TiCaO3 (R-3c)
functional: ML-r²SCAN+SOC
valence-band spin-splitting constant: 0.0000 eV Å

Hf5Sr5Se6S9 (P4/mbm)
functional: ML-r²SCAN
electron mass m* in the basal (ab) plane: 0.48 m_0

Ir (001)/CoSi2 (110) (fluorite structure) interface
functional: ML-r²SCAN+rVV10
remark: this method failed a lab check
work of adhesion (limited to the metal's work of cohesion): 5.2 J/m^2

BaSnRb2O4 (P4/mmm)
functional: ML-r²SCAN
estimated direct gap Eg^dir: 2.77 eV

GaAgSc3 (Cmcm)
functional: ML-r²SCAN
reflectance at 633 nm: 49.3 %

AlIrMn4 (Amm2)
functional: ML-r²SCAN
reflectance at 650 nm: 54.5 %

BiZn2Pt (Cm)
functional: ML-r²SCAN+rVV10
mass density: 11.3 g/cc

InTa2N2 (P3m1), neutral N vacancy
functional: ML-r²SCAN
vacancy-induced change in total magnetic moment: -0.001 μB